PtPbP14 (No. 62), substitutional Se on the P site
functional: ML-HSE06
remark: further charges may be stable
charge-state transition level (0/1−) under the CBM: 0.26 eV

NaLi5MgTe4 (No. 63), Mg self-interstitial
functional: ML-r²SCAN with HSE06 band edges
remark: further charges may be stable
charge-state transition level (0/1−) under the CBM: 0.13 eV

ordered In0.2Al0.8Sb (No. 44), substitutional vanadium on the In site
functional: ML-HSE06
remark: further charges may be stable
charge-state transition level (0/1−) under the CBM: 0.68 eV

ZnInGaO4 (R3m), N on O's site
functional: ML-DD-RSH-CAM
remark: further charges may be stable
charge-state transition level (0/1−) under the CBM: 1.00 eV

In(NO3)3 (indium(III) nitrate) (No. 9), substitutional Br on the O site
functional: ML-HSE06
remark: further charges may be stable
charge-state transition level (0/1−) under the CBM: 2.49 eV

K2ZnH4 (potassium tetrahydridozincate) (No. 62), Zn self-interstitial
functional: ML-DD-RSH-CAM
remark: further charges may be stable
charge-state transition level (0/1−) under the CBM: 1.46 eV

MgCd3Te4 (P-43m), Te vacancy
functional: ML-HSE06
remark: further charges may be stable
charge-state transition level (0/1−) under the CBM: 0.11 eV

BaZnPF (No. 129), Ba vacancy
functional: ML-r²SCAN with HSE06 band edges
remark: further charges may be stable
charge-state transition level (0/1−) under the CBM: 1.22 eV